# Estimates from a network trained on simulations for possibly hypothetical materials (not simulated directly)

ML-DFT (r2SCAN) run on Sn (Fd-3m), silicon dissolved at low concentration finished: heat of solution from its element = 0.75 eV
ML-r2SCAN+rVV10 run on Ga3PTe2Se (Cm) finished: hole mass = 0.49 m_e
ML-DFT (r2SCAN) run on CuRhGaO4 (P2/m) finished: bulk modulus = 165 GPa
ML-DFT (r2SCAN) run on amorphous germanium-selenium-sulfur (52 at.% Ge, 35 at.% Se and 13 at.% S) (remark: a learned potential made the glass) finished: static dielectric constant = 20.3